{"compound": "monoclinic KAg3S2", "space_group": "C2/m", "method": "ML-DFT-r2SCAN", "phonon contribution to the Helmholtz free energy (T = 200 K) [meV per atom]": -16.5}
{"compound": "monoclinic H3Zn2SbO6", "space_group": "C2/m", "method": "ML-DFT-r2SCAN", "phonon contribution to the Helmholtz free energy (T = 200 K) [meV per atom]": 118.9}
{"compound": "monoclinic Sr4Al6O12Se", "space_group": "C2/c", "method": "ML-DFT-r2SCAN", "phonon contribution to the Helmholtz free energy (T = 200 K) [meV per atom]": 61.0}
{"compound": "triclinic Zn3FeSeO3F12", "space_group": "P-1", "method": "ML-r²SCAN+U+rVV10", "phonon contribution to the Helmholtz free energy (T = 200 K) [meV per atom]": 38.7}
{"compound": "hexagonal Ta7Fe3B8", "space_group": "P6/mmm", "method": "ML-DFT-r2SCAN", "phonon contribution to the Helmholtz free energy (T = 200 K) [meV per atom]": 56.6}
{"compound": "monoclinic Ba2Zn(BO3)2", "space_group": "C2/m", "method": "ML-DFT-r2SCAN", "phonon contribution to the Helmholtz free energy (T = 200 K) [meV per atom]": 67.9}
{"compound": "hexagonal TaRuP", "space_group": "P-62m", "method": "ML-DFT-r2SCAN", "phonon contribution to the Helmholtz free energy (T = 200 K) [meV per atom]": 21.6}
{"compound": "hexagonal AlIr3B4", "space_group": "P63/m", "method": "ML-DFT-r2SCAN", "phonon contribution to the Helmholtz free energy (T = 200 K) [meV per atom]": 55.6}
{"compound": "orthorhombic Mg2MnSeS2", "space_group": "Cmc21", "method": "ML-DFT-r2SCAN", "phonon contribution to the Helmholtz free energy (T = 200 K) [meV per atom]": 19.8}
{"compound": "α-ZrF4", "method": "ML-DFT-r2SCAN", "phonon contribution to the Helmholtz free energy (T = 200 K) [meV per atom]": 46.5}
{"compound": "Sc3BiS6", "space_group": "R-3", "method": "ML-r²SCAN+rVV10", "phonon contribution to the Helmholtz free energy (T = 200 K) [meV per atom]": 19.4}
{"compound": "cubic NbGe", "space_group": "P213", "method": "ML-DFT-r2SCAN", "phonon contribution to the Helmholtz free energy (T = 200 K) [meV per atom]": 13.4}
{"compound": "orthorhombic CuSe", "space_group": "Cmcm", "method": "ML-DFT-r2SCAN", "phonon contribution to the Helmholtz free energy (T = 200 K) [meV per atom]": -5.0}
{"compound": "rhombohedral Y3SbS6", "space_group": "R-3", "method": "ML-r²SCAN+rVV10", "phonon contribution to the Helmholtz free energy (T = 200 K) [meV per atom]": 12.7}
{"compound": "CsXeF7", "space_group": "P213", "method": "ML-DFT-r2SCAN", "phonon contribution to the Helmholtz free energy (T = 200 K) [meV per atom]": 17.6}
{"compound": "tetragonal PbHfO4", "space_group": "I41md", "method": "ML-DFT-r2SCAN", "phonon contribution to the Helmholtz free energy (T = 200 K) [meV per atom]": 46.4}
{"compound": "BaSb", "space_group": "Cmcm", "method": "ML-DFT-r2SCAN", "phonon contribution to the Helmholtz free energy (T = 200 K) [meV per atom]": -29.7}
{"compound": "orthorhombic SrSi6N8", "space_group": "Imm2", "method": "ML-DFT-r2SCAN", "phonon contribution to the Helmholtz free energy (T = 200 K) [meV per atom]": 98.8}
{"compound": "tetragonal Al4AsPC2", "space_group": "I-42d", "method": "ML-r²SCAN+rVV10", "phonon contribution to the Helmholtz free energy (T = 200 K) [meV per atom]": 61.8}
{"compound": "cubic BiRuTe", "space_group": "P213", "method": "ML-DFT-r2SCAN", "phonon contribution to the Helmholtz free energy (T = 200 K) [meV per atom]": -3.0}
{"compound": "tetragonal BeGaInSe4", "space_group": "I-4", "method": "ML-DFT-r2SCAN", "phonon contribution to the Helmholtz free energy (T = 200 K) [meV per atom]": 11.5}
{"compound": "cubic ZrSc2", "space_group": "Fd-3m", "method": "ML-DFT-r2SCAN", "phonon contribution to the Helmholtz free energy (T = 200 K) [meV per atom]": 5.1}
{"compound": "tetragonal TaInS", "space_group": "P4/nmm", "method": "ML-DFT-r2SCAN", "phonon contribution to the Helmholtz free energy (T = 200 K) [meV per atom]": 7.5}
{"compound": "Sr4Se3S", "space_group": "R-3m", "method": "ML-r²SCAN+rVV10", "phonon contribution to the Helmholtz free energy (T = 200 K) [meV per atom]": -4.0}
{"compound": "tetragonal AgPb4O4Br", "space_group": "P4/n", "method": "ML-r²SCAN+rVV10", "phonon contribution to the Helmholtz free energy (T = 200 K) [meV per atom]": 4.6}
{"compound": "orthorhombic SrCaFe4Te8", "space_group": "Imm2", "method": "ML-DFT-r2SCAN", "phonon contribution to the Helmholtz free energy (T = 200 K) [meV per atom]": -16.2}
{"compound": "Ga24TiGe5O48", "space_group": "P2/m", "method": "ML-DFT-r2SCAN", "phonon contribution to the Helmholtz free energy (T = 200 K) [meV per atom]": 66.6}
{"compound": "Cu2Si4HgMo2O18", "space_group": "P-1", "method": "ML-r²SCAN+U", "phonon contribution to the Helmholtz free energy (T = 200 K) [meV per atom]": 73.8}
{"compound": "CdSiN2", "space_group": "Pna21", "method": "ML-DFT-r2SCAN", "phonon contribution to the Helmholtz free energy (T = 200 K) [meV per atom]": 76.9}
{"compound": "rhombohedral NaSbO3", "space_group": "R3c", "method": "ML-DFT-r2SCAN", "phonon contribution to the Helmholtz free energy (T = 200 K) [meV per atom]": 57.2}
{"compound": "cubic Au3Sc", "space_group": "Pm-3m", "method": "ML-DFT-r2SCAN", "phonon contribution to the Helmholtz free energy (T = 200 K) [meV per atom]": -23.3}
{"compound": "monoclinic Ca2CrTiO6", "space_group": "P21/c", "method": "ML-r²SCAN+U", "phonon contribution to the Helmholtz free energy (T = 200 K) [meV per atom]": 57.8}